Surrogate-model predictions

P-6m2 WC(10-10) on Pnma Cr3C2(001); surrogate r²SCAN+rVV10; W_sep: 6.28 J/m²